Neural-network predictions for real and hypothetical materials:

- Ti3Ga on AlGaAs2(110): ML-r2SCAN meta-GGA specific interfacial energy 0.40 J m⁻²